Machine-learning estimates, not calculations

Within surrogate r2SCAN+rVV10, body-centered cubic Li(110) on a monoclinic Sr2B2O5(001) substrate (remark: this method failed a lab check: work of separation) is found to have a work of separation of 0.72 J/m². defect chalcopyrite ZnAl2Te4(100) on a tetragonal AgLaOS(102) substrate was studied in surrogate r2SCAN+rVV10, where its work of separation equals 0.35 J/m². monoclinic Pt3Si(11-1) on an orthorhombic Sr2Sn(100) substrate was studied in surrogate r2SCAN+rVV10 (remark: this method failed a lab check: work of separation), where its work of separation equals 2.27 J/m². rhombohedral Ga2O3(0001) on a tetragonal TeO2(101) substrate was studied in surrogate r2SCAN+rVV10, where its work of separation equals 1.16 J/m². Within surrogate r2SCAN+rVV10, hexagonal Dy(10-10) on a tetragonal BiOBr(001) substrate (remark: this method failed a lab check: work of separation) is found to have a work of separation of 1.21 J/m². Within surrogate r2SCAN+rVV10, Y(0001) on LaAlO3(10−14) (rhombohedral perovskite type) (remark: this method failed a lab check: a work of adhesion's change between two substrates) is found to have a work of separation of 2.05 J/m². cubic CeO2(110) on an orthorhombic AlGaN2(100) [wurtzite (11-20)] substrate was studied in surrogate r2SCAN+rVV10, where its work of separation equals 1.83 J/m². delafossite PtCoO2(0001) on a trigonal Sc2C(10-10) substrate was studied in surrogate r2SCAN+rVV10, where its work of separation equals 4.8 J/m². orthorhombic Hf3AlN(001) on a monoclinic Cu6Sn5(110) substrate was studied in surrogate r2SCAN+rVV10, where its work of separation equals 2.58 J/m². cubic Ti2C(110) on a tetragonal AlInAs2(112) [zincblende (110)] substrate was studied in surrogate r2SCAN+rVV10 (remark: this method failed a lab check: work of separation), where its work of separation equals 3.36 J/m². inverse perovskite Ti3AlN(100) on a trirutile MgSb2O6(100) substrate was studied in surrogate r2SCAN+rVV10 (remark: this method failed a lab check: work of separation), where its work of separation equals 4.26 J/m². Within surrogate r2SCAN+rVV10, hexagonal TiSe(10-10) on a β-Ta2N(11-2-1) substrate is found to have a work of separation of 2.23 J/m². cubic Pd3Sn(111) on a SiO2(101) (P41212) substrate was studied in surrogate r2SCAN+rVV10 (remark: this method failed a lab check: work of separation), where its work of separation equals 1.94 J/m². Pm-3m HoMg(110) on P63/mmc NbSe2(0001) was studied in surrogate r2SCAN+rVV10, where its work of separation equals 2.23 J/m². Within surrogate r2SCAN+rVV10, cubic CdF2(111) on a vacancy-ordered double perovskite Cs2ZrCl6(111) substrate is found to have a work of separation of 0.37 J/m². Within surrogate r2SCAN+rVV10, tetragonal Ta3B2(110) on a SiO2(101) (P41212) substrate (remark: this method failed a lab check: work of separation) is found to have a work of separation of 2.72 J/m².